These calculated values have been blurred a little, so none is exact.

The approximate r2SCAN+rVV10 with HSE06 band edges number for the electron barrier from the lower sheet into the upper of the 2D heterostructure PdS2/MoSTe is -0.61 eV.
In approximate HSE06 (VASP, on a learned potential's structure, mesh ang: 24), the segregation energy per defect associated with a (10-13) grain boundary in ruthenium doped substitutionally with carbon at the site of large local atomic volume is 1.40 eV.
System: C on Si's site next to N on C's site in 4H-SiC (P63mc); functional: approximate HSE06; binding energy (positive if they attract) (between neutral defects): 1.33 eV.
The short answer is that the approximate r²SCAN shift of the band offsets (AlAs less GaAs) for B in place of Al or Ga at the interface of AlAs on GaAs(001) (0.78×10¹⁴ per cm²) is -0.01 eV.
Approximate HSE06 puts the binding energy (positive if they attract) (Al_C(-1) + H_i(0) → Al_C–H_i(-1)) for a defect pair of Al on a lattice site and a H interstitial in C (No. 227) at -0.33 eV.
The predicted conduction offset (film less substrate) for a film of LaTaO4 (001) on Dy2O3 (110) (remark: 4f levels left out), using approximate r2SCAN+rVV10 with HSE06 band edges, is -0.6 eV.
As for PdZn/GaN (10-10) (remark: this method failed its lab check), the electron barrier with approximate r2SCAN with HSE06 band edges comes out at about 1.1 eV.
In approximate HSE06, the transition level above valence band (+1/0) associated with Sc on Si's site next to interstitial H in 4H-SiC (P63mc) (remark: at or just beyond a band edge in HSE06) is about -0.2 eV.
Q: What is the approximate r²SCAN free energy of segregation to grain boundaries for the Hg impurity in W at T = 750 K? A: -1.71 eV.
Evaluating the activation energy of diffusion for vacancy-mediated Ta diffusion on the Ti sublattice in hcp Ti (No. 194) with approximate r²SCAN gives about 3.03 eV.
The approximate HSE06+SOC data give the segregation energy from the bulk for P for Si in plane 2 (site 4, with 1 Ni and 4 Si as neighbours) at a contact of amorphous Ni0.50Si0.50 on Si, sample 2 as -0.81 eV.
System: WSeTe on BiTeI (remark: unreliable, as it has next to no gap); functional: approximate r2SCAN+rVV10 with HSE06 band edges; electron barrier from the lower sheet into the upper: 2.2 eV.
For the 2D heterostructure PdS2/HfSe2 (remark: this method failed a lab check: barrier for holes), the hole barrier from the lower sheet into the upper at the approximate r2SCAN+rVV10 with HSE06 band edges level of theory is 0.30 eV.
When Ta migration by the vacancy mechanism in Ir (Fm-3m, fcc, on Ir's site, paired with a vacancy of Ir) is treated with approximate r²SCAN, the activation energy of diffusion is 4.44 eV.
Approximate HSE06+SOC puts the electron barrier from the first layer into the second for GaAs/AlxGa1−xAs (x = 0.375), (110) orientation, at the in-plane lattice constant of GaAs at about 0.3 eV.
The short answer is that the approximate HSE06 partition energy (inside Si0.5Ge0.5 less inside Si) for Na in an interfacial interstitial site of the Si0.5Ge0.5/Si(001) heterostructure (1.69×10¹⁴ cm⁻²) (remark: the alloy is an ordered stand-in) is -0.2 eV.
Evaluating the hole barrier for LaH2/AlGaN2 (000-1) (remark: this method failed its lab check) with approximate r2SCAN with HSE06 band edges gives about 3.12 eV.
